Crystal, Method, Result
"InAs–Al0.5625Ga0.4375As0.375Sb0.625 heterointerface, strained to GaSb (001)", ML-HSE06 + SOC, predicted bandgap of InAs 0.26 eV
In0.5Ga0.5As0.625Sb0.375/AlSb on AlSb(110), ML-HSE06 + SOC, predicted bandgap of In0.5Ga0.5As0.625Sb0.375 0.15 eV